Rough figures, taken from calculations and perturbed at random.

The migration barrier (within the (0 0 1) plane) for the Ga–vacancy pair moving on the Be sublattice in wurtzite BeO (charge state -1), according to approximate hybrid DFT (HSE06), is 1.86 eV.
For vanadium migration by the interstitial mechanism in LaAlO3 (R-3c, rhombohedral, charge +2, unpaired electrons: 3), the upper bound on the migration barrier (in all three dimensions) expected from approximate DFT (r2SCAN) is about 0.83 eV.
Based on approximate HSE06 + spin-orbit coupling, the segregation energy from the bulk for the antimony impurity occupying silicon site 3 in plane 5, surrounded by 4 Si, at an amorphous Ni0.50Si0.50 contact on silicon (sample 4) is estimated at about -0.56 eV.
Result for Au migration by the interstitial mechanism in BeO (P63mc, wurtzite, charge +1), approximate DFT (r2SCAN) level, upper bound on the migration barrier (in all three dimensions): about 1.2 eV.
The approximate DFT (r2SCAN) number for the migration barrier (in all three dimensions) of N interstitial migration in bcc Ta is about 1.8 eV.
In approximate PBE0, the transition level above valence band (-1/-2) associated with W on Hf's site next to interstitial O in HfZrO4 (Pc, an ordered alloy) is about 4.72 eV.
In approximate hybrid DFT (HSE06), the segregation energy (from the interior of Si0.5Ge0.5) associated with Zn substituting for Ge or Si at the Si0.5Ge0.5/Si(110) heterointerface (at a coverage of 1.19 × 10¹⁴ atoms cm⁻²) (remark: the alloy is an ordered stand-in) is 0.1 eV.
In approximate hybrid DFT (HSE06), the binding energy (positive if they attract) (between neutral defects) associated with the N-Al pair (N_{O}–Al_{In}) in bixbyite In2O3 is -0.18 eV.
When the Sc-C pair (Sc_{Hf}–C_{O}) in hafnium zirconium oxide HfZrO4 (#7, alloy with ordered site occupancy) is treated with approximate hybrid DFT (HSE06), the metastable transition level below conduction band (-2/-3) is about 2.3 eV.
Checked the approximate hybrid DFT (HSE06) binding energy (positive if they attract) (between neutral defects) for Cu on Zn's site next to Sn on Zn's site in wurtzite ZnO (P63mc) and got 0.71 eV.
Modelling Ti migration by the vacancy mechanism in Nb (Im-3m, bcc, on Nb's site, paired with a vacancy of Nb) with approximate DFT (r2SCAN), one finds that the activation energy of diffusion is about 2.30 eV.
We report the approximate r2SCAN+rVV10 work of separation for the CuSe2(010)/Al6Ge5(10-11) interface (remark: this method failed a lab check: work of separation) as 2.06 J/m².
If approximate DFT (r2SCAN) is used for the Co–vacancy pair moving on the Nb sublattice in Nb, the resulting vacancy formation energy is about 3.1 eV.
Next is the Co-Ge pair (Co_{i}–Ge_{Si}) in Si, where approximate hybrid DFT (HSE06) puts the binding energy (positive if they attract) (between neutral defects) at about -0.04 eV.
We consider the vanadium–vacancy pair moving on the Ti sublattice in rock salt TiC (remark: The search reached its limit of time before it had tried every likely hop, so a lower path is likelier than usual; The C atoms round a vacancy of Ti can bond to each other in many ways, of which a search meets only some), for which the approximate DFT (r2SCAN) migration barrier (in all three dimensions) is 5.41 eV.
In the case of Al vacancy in rhombohedral LaAlO3 (R-3c), the transition level above valence band (0/-3) from approximate DFT (r2SCAN) is about 0.06 eV.
For a system consisting of a substitutional Mg impurity (Mg_{C}) in C (#227), the approximate hybrid DFT (HSE06) transition level above valence band (0/-1) is 1.86 eV.
